Estimates for ideal, clean interfaces

P63/mmc VP(10-10)/Pa-3 RuTe2(100) junction; ML-predicted r2SCAN+rVV10 (remark: this method failed a lab check: work of separation); work of separation 1.32 J/m²
Pnma YF3(010)/Pnnm CaCl2(100) junction; ML-predicted r2SCAN+rVV10; work of separation 0.56 J/m²
P213 RuSi(100)/F-43m Li2AgSb(100) junction; ML-predicted r2SCAN+rVV10; work of separation 2.24 J/m²
Ti(0001)/Al2O3(01−12) (corundum structure) interface; ML-predicted r2SCAN+rVV10 (remark: this method failed a lab check: a work of adhesion's change between two substrates); work of separation 2.55 J/m²